These calculated values have been blurred a little, so none is exact

We ran approximate DFT-HSE06 on the V(Mg)–Ti(Mg) pair in MgO (Fm3̄m) and found that its association energy (positive means attraction) for Ti(Mg)• + V(Mg)′′ → (Ti(Mg)-V(Mg))′ is 1.17 eV.

When the Oᵢ–Ti(Hf) pair in ferroelectric orthorhombic HfO₂ is calculated with approximate DFT-HSE06, the association energy (positive means attraction) for neutral pair from neutral constituents is -0.01 eV.

We ran approximate DFT-HSE06 on the Zn(Ga)–C(As) pair in CuAu-I ordered In₀.₅Ga₀.₅As (P4̄m2) (ordered arrangement of the alloy atoms) and found that its association energy (positive means attraction) for Fermi level in the middle of the gap is -0.17 eV.

We ran approximate DFT-HSE06 on the Y(Al)–Mg(Al) pair in corundum (Al₂O₃) and found that its trap level Et − Ev (2+/+) is -0.03 eV.

When the N(O)–Ga(Ge) pair in rutile GeO₂ is calculated with approximate DFT-HSE06 (remark: Ga_Ge–N_O(+4) may not be converged; N_O(+5) can rearrange into a lower defect; N_O(+5) may not be converged; the host may rearrange around N_O(+5)), the association energy (positive means attraction) for Fermi level at the valence band maximum is 3.24 eV.

We ran approximate DFT-HSE06 on the Naᵢ–Mg(Si) pair in α-quartz SiO₂ (P3₂21) and found that its association energy (positive means attraction) for Mg(Si)′ + Naᵢ• → (Mg(Si)-Naᵢ)× is 1.59 eV.

When migration of the Mo interstitial in Ge (Fd3̄m) (diamond-cubic, q = 0) is calculated with approximate DFT-HSE06 (remark: At the highest saddle the closed shell isn't the lowest electronic state; If the spin changes on the way, to 2 unpaired electrons, the barrier in r2SCAN in the smaller cell could be as low as 0.80 eV; If the spin changes on the way, to 4 unpaired electrons, the barrier in r2SCAN could be as low as 0.80 eV; If the spin changes on the way, to 4 unpaired electrons, the barrier in HSE06 could be as low as 0.87 eV), the 3D migration barrier is 1.44 eV.

When the Sn(Ga)–S(As) pair in zincblende GaAs is calculated with approximate DFT-HSE06, the association energy (positive means attraction) for S(As)• + Sn(Ga)• + 2 e⁻ → (S(As)-Sn(Ga))× is 0.54 eV.